Machine-learning estimates, not calculations

| Compound | Case | Method | Complex binding energy (positive means attraction) for neutral defects [eV] |
|---|---|---|---|
| m-hafnium oxide | Ba_Hf-Ni_i | surrogate HSE | 3.92 |